formula & symmetry & functional & result \\
\hline
triclinic Mg$_3$Ti$_4$ZnCu$_8$O$_{16}$ & P1, triclinic & ML-r2SCAN+U and HSE06 & largest longitudinal d 3 pC/N \\
orthorhombic Zr$_3$Zn$_2$Ga & Cmmm, orthorhombic & ML-r²SCAN & interband ε2 (1.25 eV) 26 \\